SeF6 (R-3)
functional: ML-HSE06
predicted band gap: 7.25 eV